Estimated by a model fitted to DFT

{"compound": "YSb (100)/RbN3 (001) junction", "method": "ML-r2SCAN+rVV10", "remark": "this method failed a lab check: work of separation", "work of separation [J/m²]": 0.7}
{"compound": "TiAl (101)/orthorhombic perovskite-type YAlO3 (001)", "method": "ML-r2SCAN+rVV10", "remark": "this method failed a lab check: a work of adhesion's change between two substrates", "work of separation [J/m²]": 1.7}
{"compound": "Cu6Sn5 (100)/Sb2Se3 (100) junction", "method": "ML-r2SCAN+rVV10", "remark": "this method failed a lab check: work of separation", "work of separation [J/m²]": 0.55}
{"compound": "Pnma Pt2Ge3(001) on I41/amd Sn(100)", "method": "ML-r2SCAN+rVV10", "work of separation [J/m²]": 1.55}
{"compound": "Al2Ge2O7 (100)/CaCd2Sb2 (0001) junction", "method": "ML-r2SCAN+rVV10", "work of separation [J/m²]": 0.58}
{"compound": "V (100)/TaNi3 (010) junction", "method": "ML-r2SCAN+rVV10", "work of separation [J/m²]": 4.89}
{"compound": "MgPd (110)/Ga2Se3 (010) junction", "method": "ML-r2SCAN+rVV10", "remark": "this method failed a lab check: work of separation", "work of separation [J/m²]": 1.36}
{"compound": "PtGe2 (110)/RuO2 (110) junction", "method": "ML-r2SCAN+rVV10", "work of separation [J/m²]": 1.71}
{"compound": "TaMoN (001)/ZnSe2 (110) junction", "method": "ML-r2SCAN+rVV10", "remark": "this method failed a lab check: work of separation", "work of separation [J/m²]": 1.41}
{"compound": "Gd2Ti2O7 (110)/Cs2TeCl6 (110) junction", "method": "ML-r2SCAN+rVV10", "work of separation [J/m²]": 0.48}
{"compound": "ZnSiO3 (100)/Sr2Si (100) junction", "method": "ML-r2SCAN+rVV10", "work of separation [J/m²]": 2.47}
{"compound": "FePt (101)/FeAl6 (111) junction", "method": "ML-r2SCAN+rVV10", "work of separation [J/m²]": 3.59}
{"compound": "NiAl (110)/NbPd3 (001) junction", "method": "ML-r2SCAN+rVV10", "work of separation [J/m²]": 4.02}
{"compound": "Zr3Al3C5 (0001)/hexagonal GaN (0001)A junction", "method": "ML-r2SCAN+rVV10", "remark": "this method failed a lab check: work of separation", "work of separation [J/m²]": 4.46}
{"compound": "Ba3MgNb2O9 (10-12)/monoclinic Ga2O3 (100) junction", "method": "ML-r2SCAN+rVV10", "work of separation [J/m²]": 1.01}
{"compound": "TiAl3 (001)/TiSi2 (010) (Cmcm) junction", "method": "ML-r2SCAN+rVV10", "work of separation [J/m²]": 3.62}